Surrogate-model predictions

{"formula": "fcc Al(100) grown on tetragonal CuGaS₂(110)", "xc": "estimated r²SCAN+rVV10", "remark": "this method failed a lab check: work of separation", "ideal work of separation [J/m2]": 0.91}
{"formula": "hexagonal BaAgP(0001) grown on tetragonal Ag₄SiO₄(101)", "xc": "estimated r²SCAN+rVV10", "ideal work of separation [J/m2]": 2.17}